Task: estimate the ML-r²SCAN+rVV10 result for NpKI2Cl6 [P-1].
Answer: mean electron effective mass 10.0 m_e

Q: What does ML-r²SCAN+rVV10 give for PrMg2(111) (Fd-3m) grown on ScTaO4(110) (P2/c) (remark: this method failed a lab check)?
A: The work of separation is 1.59 J/m².

Task: estimate the ML-r2SCAN result for a neutral vanadium vacancy in V2PdZn2O8 [P-1] (V-rich growth conditions).
Answer: formation energy 11.01 eV

Q: What does ML-r²SCAN with HSE06 band edges give for C on O's site in TiV6O17 [C2/m] (remark: further charges may be stable)?
A: The transition level above valence band (0/-1) is 2.41 eV.

Task: estimate the ML-r2SCAN result for Au2Pd3Ta11Na9C15 [R-3m].
Answer: shear modulus 56 GPa

Q: What does ML-r²SCAN+rVV10 give for amorphous S58La42 oxide (remark: a learned potential made the glass)?
A: The Young's modulus is 51.4 GPa.

Q: What does ML-r²SCAN+rVV10 give for a dilute Cu solute in Sb [R-3m]?
A: The heat of solution from its element is 1.14 eV.

Q: What does ML-r2SCAN give for the Y2Sr3Si3 (0001) surface [R-3m]?
A: The surface energy is 0.54 J/m2.